Estimated by a model fitted to DFT

P-421m BaS3(100) on Pnma MoO3(100)
functional: surrogate r2SCAN+rVV10
work of separation: 0.4 J/m²

InTe (100) [Fm-3m]/Ir (100) [Fm-3m]
functional: surrogate r2SCAN+rVV10
work of separation: 2.4 J/m²

Ce (001)/PtSi (111) (MnP type)
functional: surrogate r2SCAN+rVV10
remark: this method has passed no lab check, and failed one on pairs that react
work of separation: 3.4 J/m²

Ba2HfS4 (110) [I4/mmm]/RbNdO2 (10-14) [R-3m]
functional: surrogate r2SCAN+rVV10
work of separation: 0.7 J/m²